Estimates for ideal, clean interfaces

Task: estimate the estimated r2SCAN+rVV10 result for Fm-3m TaN(100) on I-42m Cu2HgGeS4(103) (remark: this method failed a lab check: work of separation).
Answer: ideal work of separation 1.6 J/m2